A fitted model's guesses for real and hypothetical materials:

ML-r2SCAN+rVV10 run on CdBeTe2 [Pmn21], (110) surface, from the bulk band edges finished: IP = 5.2 eV
ML-HSE06 hybrid DFT run on wurtz-stannite Ag2CdGeS4, (0 1 0) slab, from the bulk band edges finished: IP = 6.1 eV
ML-HSE06 hybrid DFT run on RaSr4As3IO12 [Pmc21], (2 1 0) slab, from the bulk band edges finished: IP = 6.6 eV
ML-HSE06 hybrid DFT run on SrCa2Nb2O8 [R-3], (0001) slab, from the bulk band edges finished: IP = 6.0 eV
ML-HSE06 hybrid DFT run on LaGaO2 [Pnma], (0 0 1) slab, from the bulk band edges finished: IP = 4.2 eV
ML-r2SCAN meta-GGA run on Li9Tl3Rh2F18 [P21], (1 1 -1) slab, from the bulk band edges finished: IP = 5.6 eV
ML-r2SCAN meta-GGA run on scheelite-type RbReO4, (0 0 1) slab, from the bulk band edges finished: IP = 7.9 eV
ML-HSE06 hybrid DFT run on KScF4 [Pnma], (0 1 1) slab, from the bulk band edges finished: IP = 9.5 eV
ML-HSE06 hybrid DFT run on AlMgO3 [P-31m], (10-10) slab, from the bulk band edges finished: IP = 7.0 eV
ML-HSE06 hybrid DFT run on ZnWF6 [P-1], (-1 1 1) slab, from the bulk band edges finished: IP = 7.1 eV
ML-r2SCAN meta-GGA run on ZnScF6 [P-1], (010) surface, from the bulk band edges finished: IP = 9.3 eV
ML-r2SCAN+rVV10 run on Fe2S5 [C2/m], (1 3 1) slab, from the bulk band edges finished: IP = 5.2 eV